Estimates, from a fitted model

# ML-estimated direct gap [eV]; ML-estimated band gap energy [eV]
Rb2HgCl4 [P21/c] is 4.5 3.88
Sn0.84In0.16S is 1.4 1.27
Sr2SiS4 is 4.1 3.87
SmLuS3 is 2.3 2.18
Zr4Zn3S2F18 is 5.9 5.11
Ag2BiBr5 is 2.6 2.27
PrYO3 [No. 62] is 6.1 5.43
Al2TeSe4 is 2.3 2.04
ZrTeO [No. 139] is 1.5 1.19
BiClSe is 1.7 1.52
LaSBr is 3.8 3.67
Si0.6Ge0.4S is 2.4 1.95
AlInN2 is 3.3 2.86
Pb0.23Sr0.77Ti0.995Mn0.005O3 is 3.5 3.14
KSi3I2N3O7 is 4.4 4.11
GdSeI is 2.7 2.96
InAlSnO5 is 4.5 3.95
GeS0.2Se0.8 [No. 62] is 1.3 1.26
Te0.9S0.1 [P3121] is 0.65 0.52
Rb2NaBiCl4.05I1.95 is 3.5 2.47
Al1.2ZnGa0.8O4 is 6.0 5.69
LaCuHgSe3 is 1.6 1.52
MgSiH2O4 [No. 148] is 7.4 7.46
Ba7H12Cl2 [No. 174] is 4.2 3.68
NbHoTe4 is 0.57 0.45
PbS6SrZr2 is 2.0 1.53
(CF3NF3)3Bi2Br9 is 3.8 3.15
Ge0.52Sn0.48S is 1.5 1.37
Si0.95Pb0.05 is 1.1 0.70
CuCd2ScSe4 is 1.9 1.61
GeS0.7Se0.3 is 1.4 1.45
SrSmAgSe3 is 2.4 2.08